Estimated by a model fitted to DFT

| crystal | theory | remark | interface separation energy [J m⁻²] |
|---|---|---|---|
| TaN(101̄0) (P6̄m2)/BiInO₃(100) | ML-r2SCAN+rVV10 | this method failed a lab check: work of separation | 1.47 |
| P-6m2 LiPd(10-10) on I4/mmm Pt2Si(100) | ML-r2SCAN+rVV10 | - | 3.14 |
| Sr₂Nb₅O₉(001)/monoclinic MoO₂(010) | ML-r2SCAN+rVV10 | - | 2.06 |
| PdGa(111)/RbHoS₂(0001) | ML-r2SCAN+rVV10 | this method failed a lab check: work of separation | 0.47 |
| PbS(110)/SrMg₂As₂(0001) | ML-r2SCAN+rVV10 | - | 0.79 |
| hexagonal La(0001)/FeNi(101) | ML-r2SCAN+rVV10 | - | 2.89 |
| YSb(100)/CaO₂(001) | ML-r2SCAN+rVV10 | this method failed a lab check: work of separation | 1.49 |
| P42/nmc HfO2(001) on Cmcm InI(010) | ML-r2SCAN+rVV10 | - | 0.33 |
| NbRu(101)/TiSe₂(0001) | ML-r2SCAN+rVV10 | - | 2.08 |
| F-43m InAs(110) on I4/mmm Ba2ZnN2(001) | ML-r2SCAN+rVV10 | - | 0.66 |
| Ga(001)/TaB(001) | ML-r2SCAN+rVV10 | - | 3.05 |
| CoSn₂(110)/BaCO₃(001) | ML-r2SCAN+rVV10 | this method failed a lab check: work of separation | 0.43 |
| LaMg₃(110)/RuP₂(010) | ML-r2SCAN+rVV10 | this method failed a lab check: work of separation | 2.59 |
| Ti₂AlC(0001)/PrHg(110) | ML-r2SCAN+rVV10 | - | 2.66 |
| CoGe(100)/ZrSi₂(001) | ML-r2SCAN+rVV10 | - | 2.93 |
| NbTe₂(201̄)/Mg(0001) | ML-r2SCAN+rVV10 | - | 0.82 |